Rough figures, taken from calculations and perturbed at random.

The short answer is that the approximate PBE0 transition level above valence band (+1/-1) for the Al-N pair (Al_Zr–N_O) in HfO4Zr (Pc, #7, an ordered alloy) is 3.0 eV.
Entry for the Mg-Zn pair (Mg_Al–Zn_Al) in wurtzite AlN (P63mc, #186): approximate HSE06 transition level above valence band (-1/-2) = about 1.33 eV.
Evaluating the transition level above valence band (+1/0) for Cu on Zn's site next to F on O's site in wurtzite ZnO (P63mc) with approximate HSE06 gives 2.20 eV.
This section concerns Mg on Hf's site next to W on Hf's site in HfZrO4 (Pc, an ordered alloy), whose transition level above valence band (+1/0) in approximate HSE06 is about 0.07 eV.
Using approximate HSE06, we find that the transition level above valence band (0/-1) for the Y-Zr pair (Y_Al–Zr_Al) in wurtzite AlN is about 4.7 eV.
Approximate PBE0 puts the transition level above valence band (-1/-3) for La on Hf's site next to Mg on Hf's site in monoclinic HfO2 (P21/c) (remark: the host may rearrange around La_Hf–Mg_Hf(-1)) at about 2.2 eV.
Within the approximate PBE0 approximation, the transition level above valence band (-1/-4) for a Hf vacancy (V_Hf) in monoclinic HfO2 (remark: the host may rearrange around v_Hf(-1); v_Hf(-4) may not be converged) takes the value about 2.39 eV.
What does approximate HSE06 give for the transition level above valence band (+1/0) of the Mg-Sr pair (Mg_Hf–Sr_Hf) in monoclinic HfO2 (P21/c, #14) (remark: the host may rearrange around Mg_Hf–Sr_Hf(+1); a lower state of Mg_Hf–Sr_Hf(+1) may be missing; the host may rearrange around Mg_Hf–Sr_Hf(0))? about 0.82 eV.
The approximate PBE0 transition level above valence band (0/-1) for the Al-F pair (Al_Si–F_i) in alpha-quartz O2Si (P3221, #154) (remark: Al_Si–F_i(0) can rearrange into a lower defect; Al_Si–F_i can rearrange into a lower defect) is 3.19 eV.
Note on a Mg-on-Ga substitution (Mg_Ga) in beta-Ga2O3: transition level above valence band (0/-1) with approximate PBE0 is 0.70 eV.
The value we adopt for the approximate r2SCAN transition level above valence band (0/-2) of a Ca-on-Hf substitution (Ca_Hf) in baddeleyite-type HfO2 (remark: the host may rearrange around Ca_Hf(0)) is 0.53 eV.
Approximate PBE0 puts the transition level above valence band (-1/-4) for Hf on Zr's site next to a vacancy of Zr in monoclinic ZrO2 (P21/c) (remark: the host may rearrange around Hf_Zr–v_Zr(-1); Hf_Zr–v_Zr can rearrange into a lower defect) at about 2.28 eV.
